Estimated by a model fitted to DFT

Within estimated r²SCAN+rVV10, a Ru(10-11)/Th(110) stack is found to have a work of separation of 3.97 J/m².

Within estimated r²SCAN+rVV10, Immm Nb3B4(001) on I4/mmm TiGa3(112) is found to have a work of separation of 3.71 J/m².

Within estimated r²SCAN+rVV10, a ScPt(110)/PdSi(111) stack is found to have a work of separation of 2.74 J/m².

Within estimated r²SCAN+rVV10, a SbI3(0001)/BeSe(111)A stack is found to have a work of separation of 0.4 J/m².

a PdAs2(100)/CrO2(110) stack was studied in estimated r²SCAN+rVV10, where its work of separation equals 1.45 J/m².

Within estimated r²SCAN+rVV10, a K(100)/SrTe(100) stack (remark: this method failed a lab check: work of separation) is found to have a work of separation of 0.25 J/m².

Within estimated r²SCAN+rVV10, a Pt6Si5(001)/GaS(0001) stack (remark: this method failed a lab check: work of separation) is found to have a work of separation of 0.92 J/m².

P63mc ZnS(10-10) [4H polytype] on P42/mnm MgH2(110) was studied in estimated r²SCAN+rVV10, where its work of separation equals 0.59 J/m².

Within estimated r²SCAN+rVV10, P213 PdGa(100) on P212121 ZnO2H2(101) (remark: this method failed a lab check: work of separation) is found to have a work of separation of 0.69 J/m².

Within estimated r²SCAN+rVV10, a TiAl(110)/bcc W(110) stack is found to have a work of separation of 4.47 J/m².

an InTe(110)/LiI(110) stack was studied in estimated r²SCAN+rVV10 (remark: this method failed a lab check: work of separation), where its work of separation equals 0.56 J/m².

Within estimated r²SCAN+rVV10, a MoP(10-11)/Ag(100) stack is found to have a work of separation of 2.37 J/m².

Within estimated r²SCAN+rVV10, I4/m Hf5Te4(110) on Pm-3m Ti3InN(100) is found to have a work of separation of 1.62 J/m².

a TbNiSb(110)/HfSiO4(101) stack was studied in estimated r²SCAN+rVV10, where its work of separation equals 1.84 J/m².

CuZn(110) on Mo-ended Mo2B(001) (CuAl2 structure) was studied in estimated r²SCAN+rVV10 (remark: this method has passed no lab check, and failed one on pairs that react), where its work of separation equals 3.71 J/m².

P6/mmm TaB2(0001) on P63/mmc Li3P(0001) was studied in estimated r²SCAN+rVV10 (remark: this method failed a lab check: work of separation), where its work of separation equals 1.75 J/m².

Within estimated r²SCAN+rVV10, Hf(0001) on top of CaF2(111) (remark: this method failed a lab check: a work of adhesion's change between two substrates) is found to have a work of separation of 0.68 J/m².

an Al(100)/OsAl2(001) stack was studied in estimated r²SCAN+rVV10 (remark: this method failed a lab check: work of separation), where its work of separation equals 2.13 J/m².

Within estimated r²SCAN+rVV10, Im-3m Fe(100) on Fm-3m CdO(100) (remark: this method failed a lab check: work of separation) is found to have a work of separation of 1.72 J/m².

Fm-3m La(100) on Fd-3m MgSc2S4(110) was studied in estimated r²SCAN+rVV10 (remark: this method failed a lab check: work of separation), where its work of separation equals 1.73 J/m².

a HfGe2(010)/monoclinic BiVO4(11-1) stack was studied in estimated r²SCAN+rVV10 (remark: this method failed a lab check: work of separation), where its work of separation equals 1.47 J/m².

a Hf(10-10)/NiGe(001) stack was studied in estimated r²SCAN+rVV10, where its work of separation equals 3.77 J/m².

a cubic La(100)/Sr3SnO(100) stack was studied in estimated r²SCAN+rVV10, where its work of separation equals 1.69 J/m².

Within estimated r²SCAN+rVV10, a cubic HfO2(110)/Na3As(0001) stack is found to have a work of separation of 0.75 J/m².

Within estimated r²SCAN+rVV10, a cubic C(110)/Rh2O3(100) stack is found to have a work of separation of 3.16 J/m².

Within estimated r²SCAN+rVV10, a HoRh(110)/rhombohedral Al2O3(01-12) stack (remark: this method failed a lab check: work of separation) is found to have a work of separation of 1.97 J/m².

a NbPd3(001)/RbLaO2(10-14) stack was studied in estimated r²SCAN+rVV10 (remark: this method failed a lab check: work of separation), where its work of separation equals 1.8 J/m².

a MoC(10-10)/MgGeO3(110) stack was studied in estimated r²SCAN+rVV10 (remark: this method failed a lab check: work of separation), where its work of separation equals 0.85 J/m².

a Pd13Te3(100)/NbO(100) stack was studied in estimated r²SCAN+rVV10, where its work of separation equals 3.64 J/m².

Within estimated r²SCAN+rVV10, P63/mmc Re(0001) on P-3m1 Ti2O(10-10) is found to have a work of separation of 5.35 J/m².

P4/mmm CoPt(001) on I-4 Cu2ZnGeTe4(001) was studied in estimated r²SCAN+rVV10 (remark: this method failed a lab check: work of separation), where its work of separation equals 2.91 J/m².

Within estimated r²SCAN+rVV10, a Sc3InN(110)/YbSi2(10-11) stack is found to have a work of separation of 1.86 J/m².